Estimated by a model fitted to DFT

Formula, Space group, System, Functional, Remark, Result
wurtzite GaN, -, Hf_Ga-Be_i pair, ML-HSE06, shallow levels aren't counted, transition level above valence band (+3/+1) 2.84 eV
wurtzite ZnO, P63mc, "complex of N in place of one O atom and an extra, interstitial Fe atom", surrogate HSE06, shallow levels aren't counted, ε(+2/+1) above the valence band maximum 1.1 eV
"Hf0.5Zr0.5O2 in hafnia's polar orthorhombic form, with Hf and Zr in alternate (001) planes", -, complex of yttrium replacing a hafnium atom and a Li_i interstitial, estimated HSE06, shallow levels aren't counted, energy of the 0/-2 transition above the valence band top 5.33 eV
monoclinic HfO2, P21/c, one Sr atom in place of a host Hf atom as a nearest neighbour of Cd substituting for Hf, ML-estimated HSE06, shallow levels aren't counted, thermodynamic +1/0 level above the valence band 0.39 eV
cassiterite (SnO2), -, one Lu atom in place of a host Sn atom immediately neighbouring Be on the Sn sublattice, surrogate HSE06, shallow levels aren't counted, (-1/-2) level measured from the valence band maximum 1.77 eV
c-BN, -, Be occupying one B site immediately neighbouring Ga occupying one B site, ML-HSE06, shallow levels aren't counted, transition level above valence band (0/-1) 0.43 eV
2H-WS2, P63/mmc, nearest-neighbor pair of tin in place of one tungsten atom and substitutional calcium on the tungsten sublattice, ML-predicted HSE06, shallow levels aren't counted, transition level for 0/-1 relative to the VBM 0.37 eV
"SiGe, ordered as zinc blende (the real alloy is random)", -, N_i interstitial beside In in place of one Si atom, ML-predicted HSE06, shallow levels aren't counted, 0/-1 ionization level above the VBM 0.61 eV
β-Si3N4, -, complex of Sr substituting for Si and one Mg atom in place of a host Si atom at nearest-neighbour separation, surrogate HSE06, shallow levels aren't counted, ε(-2/-3) − E_V 2.79 eV
silicon, -, single Fe interstitial as a nearest neighbour of the Be interstitial, surrogate HSE06, shallow levels aren't counted, position of the +1/0 level above the VBM 0.85 eV
4H-SiC, P63mc, Te_C substitution paired with an O atom at an interstitial site, estimated HSE06, shallow levels aren't counted, transition level above valence band (+2/0) 1.4 eV
anatase (TiO2), -, Mg at a site normally held by Ti with In occupying one Ti site as its nearest neighbour, ML-estimated HSE06, shallow levels aren't counted, "-1/-3 level, VBM-referenced 1.34 eV"